A fitted model's guesses for possibly hypothetical materials (not simulated directly)

When Cr1 F7 W1 [P3121, #152] is calculated with ML-r2SCAN+U shifted to the HSE06 gap, the refractive index n (λ = 589 nm) is 1.71.
When B2 Fe1 Ni5 Sc2 [R-3m, #166] is calculated with ML-r2SCAN meta-GGA, the transverse sound velocity is 3.31 km s⁻¹.
We ran ML-r2SCAN meta-GGA on C4 Mo2 Nb1 Ta1 [P2/m, #10] and found that its real part of the dielectric function at 633 nm is -3.7.
We ran ML-r2SCAN meta-GGA on Al3 Ti2 V1 [Imma, #74] and found that its ρλ along the worst axis is 30.2 ×10⁻¹⁶ Ω m².
We ran ML-r2SCAN meta-GGA on Al1 Fe2 Os1 [P4mm, #99] and found that its Young's modulus (Y) is 253 GPa.
We ran ML-r2SCAN+rVV10 on Bi3 Ca7 Cu1 [P312, #149] and found that its ΔE_f with SOC is -0.67 eV per atom.
We ran ML-r2SCAN meta-GGA on Au1 Ir1 S1 Sr2 [P4/mmm, #123] (remark: probably metallic, and in good metals electrons carry most of the heat) and found that its minimum lattice thermal conductivity is 0.484 W/mK.
We ran ML-r2SCAN shifted to the HSE06 gap on Cl1 H2 N3 Sr6 [P-3m1, #164] and found that its direct-transition absorption coefficient α(589 nm) is 0.0 per μm.
When Ag1 Cl6 Pb1 [P-1, #2] is calculated with ML-r2SCAN shifted to the HSE06 gap, the ν_d is 6.5.
When SrPtBi [P213] is calculated with ML-r2SCAN meta-GGA, the V/N is 29.0 Å³/atom.
When La2O2(SO4) [C2/c] (at 300 K) is calculated with ML-r2SCAN meta-GGA, the ω at 90% κ_ph accumulation is 307 1/cm.
We ran ML-r2SCAN+rVV10 with HSE06 band edges on P63/mmc Ti(0001) on F-43m CdTe(110) (remark: this method failed a lab check) and found that its hole barrier height is 1.49 eV.
We ran ML-r2SCAN meta-GGA on Co4 Ni2 Pt1 [I41/amd, #141] and found that its ferromagnetic stabilization energy relative to the lowest competing magnetic order is 70 meV per magnetic atom.
We ran ML-r2SCAN+rVV10 on Ta2W2O11 [R-3m] and found that its predicted band gap volume deformation potential is -0.68 eV.
We ran ML-r2SCAN meta-GGA on Ra2GeO2Se2 [P21/m] and found that its hole effective mass along the c axis is 1.70 m₀.
When Ge2 Li4 N6 Sr3 [C2/m, #12] is calculated with ML-r2SCAN meta-GGA, the predicted direct-gap volume deformation potential a_V is -4.49 eV.
When Pd5TlP [P4/mmm] is calculated with ML-r2SCAN meta-GGA, the universal elastic anisotropy (A_U) is 0.44.
When Co1 Cu3 Pd2 Sc3 [P-62m, #189] is calculated with ML-r2SCAN meta-GGA, the elastic tensor component C12 is 98 GPa.
When ordered AgGe0.5Sn0.5 [R-3m, #166] is calculated with ML-r2SCAN meta-GGA, the DOS at the Fermi level is 0.336 per eV per atom.
When Bi1 Nd1 Se3 [Pmm2, #25] is calculated with ML-HSE06 hybrid DFT, the n is 3.27.
We ran ML-r2SCAN meta-GGA on K2 O9 Pb3 Sr2 [R3, #146] and found that its conduction-band polaron binding energy is 84 meV.
We ran ML-r2SCAN meta-GGA on Au1 In2 Rh3 Sr4 Y2 [P4/mmm, #123] and found that its unscreened intraband plasma energy is 2.79 eV.
We ran ML-rev-vdW-DF2 on Br3 Tl1 [R-3c, #167] and found that its total magnetic moment per atom is 0.000 μ_B/atom.
We ran ML-r2SCAN meta-GGA on Mn4VTe3PdSe3 [Cm] and found that its intensity reflection coefficient at 650 nm is 30.6 %.